Estimated by a model fitted to DFT

Calculations on an O interstitial complexed with a Hf vacancy (Oᵢ–V_Hf) in o-hafnium oxide (space group Pca2₁) with ML-estimated hybrid DFT (HSE06) yield a binding energy (positive if they attract) (v_Hf(-4) + O_i(0) → v_Hf–O_i(-4)) of 1.3 eV.

With ML-hybrid DFT (HSE06), we obtain for a P substitutional on Si complexed with an Ag substitutional on Si (P_Si–Ag_Si) in 4H-silicon carbide a binding energy (positive if they attract) (Fermi level at the conduction band's bottom) of 1.35 eV.